Values estimated by a neural network (not calculations).

hexagonal AuB4 (space group P6_3/mmc, #194), (20-21) slab | ML-r2SCAN+rVV10 | surface energy 1.9 J m⁻²
triclinic BiF3 (space group P1, #1), F-site vacancy | ML-DD-RSH-CAM (remark: further charges may be stable) | trap level E_t − E_v (+1/0) 5.9 eV